1. Ca3ScAlSb4 (Pnma), at 300 K: ML-r2SCAN+rVV10 phonon thermal conductivity of the isotopically pure crystal 2.0 W m⁻¹ K⁻¹
2. Sr₂Fe₂SiO₇ (P2₁), temperature: 300 K: ML-DFT (r2SCAN) phonon thermal conductivity of the isotopically pure crystal 2.1 W m⁻¹ K⁻¹
3. MgBeSn2As4 (I-42m): ML-DFT (r2SCAN) mean κ_lat at 300 K with no phonon–isotope scattering (r2SCAN phonon BTE) 19 W m⁻¹ K⁻¹
4. Ag₂SnTe₂S (Cc): ML-DFT (r2SCAN) mean κ_lat at 300 K with no phonon–isotope scattering (r2SCAN phonon BTE) 0.5 W m⁻¹ K⁻¹
5. LaZn3N3 (P63/mmc), at 300 K: ML-DFT (r2SCAN) phonon thermal conductivity of the isotopically pure crystal 4 W m⁻¹ K⁻¹
6. CsBa2YZr3S10 (P21), at 300 K: ML-r2SCAN+rVV10 phonon thermal conductivity of the isotopically pure crystal 1.1 W m⁻¹ K⁻¹
7. Cs₂Ca₃O₄ (Pnma), temperature: 300: ML-r2SCAN+rVV10 mean κ_lat at 300 K with no phonon–isotope scattering (r2SCAN phonon BTE) 1.5 W m⁻¹ K⁻¹
8. AlTiNbO₆ (Pc), temperature: 300 K: ML-DFT (r2SCAN) phonon thermal conductivity of the isotopically pure crystal 6 W m⁻¹ K⁻¹
9. H₁₇C₂₄SeN₃Cl₂O₈ (C2/c), temperature: 300 K: ML-DFT (r2SCAN) phonon thermal conductivity of the isotopically pure crystal 1.2 W m⁻¹ K⁻¹
10. Mg2SnMnO6 (P1), at 300 K: ML-r2SCAN+U phonon thermal conductivity of the isotopically pure crystal 13 W m⁻¹ K⁻¹
11. Zn₂PN₃ (Cc), temperature: 300: ML-DFT (r2SCAN) mean κ_lat at 300 K with no phonon–isotope scattering (r2SCAN phonon BTE) 29 W m⁻¹ K⁻¹
12. SrClF (P4/nmm), temperature: 300 K: ML-DFT (r2SCAN) phonon thermal conductivity of the isotopically pure crystal 3 W m⁻¹ K⁻¹
13. IrSbS (Pmn2₁), temperature: 300 K: ML-DFT (r2SCAN) phonon thermal conductivity of the isotopically pure crystal 27 W m⁻¹ K⁻¹
14. InGeSiP (Cc), temperature: 300: ML-r2SCAN+rVV10 mean κ_lat at 300 K with no phonon–isotope scattering (r2SCAN phonon BTE) 26 W m⁻¹ K⁻¹
15. Na₂SeS (P-6m2): ML-DFT (r2SCAN) mean κ_lat at 300 K with no phonon–isotope scattering (r2SCAN phonon BTE) 1.7 W m⁻¹ K⁻¹
16. ZrOSe (P-1), temperature: 300 K: ML-DFT (r2SCAN) phonon thermal conductivity of the isotopically pure crystal 7 W m⁻¹ K⁻¹
17. BaSr₂SbP (P4mm), temperature: 300 K: ML-r2SCAN+rVV10 phonon thermal conductivity of the isotopically pure crystal 1.6 W m⁻¹ K⁻¹
18. La2Si7SCl10O11 (P-1), at 300 K: ML-DFT (r2SCAN) phonon thermal conductivity of the isotopically pure crystal 0.7 W m⁻¹ K⁻¹
19. Ba₄H₄IBr₂Cl (P4mm), temperature: 300 K: ML-DFT (r2SCAN) phonon thermal conductivity of the isotopically pure crystal 1.9 W m⁻¹ K⁻¹
20. CrTe₃ (P2₁/c), temperature: 300 K: ML-DFT (r2SCAN) phonon thermal conductivity of the isotopically pure crystal 2.8 W m⁻¹ K⁻¹
21. NaSr₂Be(B₂O₅)(BO₃) (P2₁/c), temperature: 300 K: ML-DFT (r2SCAN) phonon thermal conductivity of the isotopically pure crystal 1.4 W m⁻¹ K⁻¹
22. Ga₄P₃N (P-43m), temperature: 300 K: ML-DFT (r2SCAN) phonon thermal conductivity of the isotopically pure crystal 46 W m⁻¹ K⁻¹
23. LuAg3O6 (P3121), at 300 K: ML-DFT (r2SCAN) phonon thermal conductivity of the isotopically pure crystal 6 W m⁻¹ K⁻¹
24. Zn2MnPTe4 (I-42m): ML-DFT (r2SCAN) mean κ_lat at 300 K with no phonon–isotope scattering (r2SCAN phonon BTE) 6 W m⁻¹ K⁻¹